Estimated by a model fitted to DFT

compound; symmetry; case; method; remark; result
ferroelectric orthorhombic hafnium(IV) oxide; -; W-Ni pair (W_Hf–Ni_i); ML-HSE06; shallow levels aren't counted; (+4/+3) defect level below the bottom of the conduction band 4.09 eV
h-BN; P63/mmc; N on B's site next to interstitial vanadium (V, which isn't a vacancy); ML-predicted HSE06; shallow levels aren't counted; (0/−1) defect level below the bottom of the conduction band 0.79 eV